Estimates for ideal, clean interfaces

a film of Cu₃Au (100) (Pm-3m) on Cu₂WS₄ (001) (I-42m) was studied in surrogate r2SCAN+rVV10 (remark: this method failed a lab check: work of separation), where its work of separation equals 1.17 J/m².
Within surrogate r2SCAN+rVV10, Im-3m Nb(110) on C2/m NbSb2(10-1) is found to have a work of separation of 2.5 J/m².
a film of LiZn (110) (Fd-3m) on Zr (10-10) (P6₃/mmc) was studied in surrogate r2SCAN+rVV10, where its work of separation equals 2.35 J/m².
Within surrogate r2SCAN+rVV10, Pm-3m Sc3InN(100) on F-43m InP(110) (remark: this method failed a lab check: work of separation) is found to have a work of separation of 1.86 J/m².